According to ML-HSE06, on the structure from r2SCAN+U, orthorhombic MoNbO<sub>4</sub> (space group No. 19) has an electronic contribution to the dielectric constant of 6.76.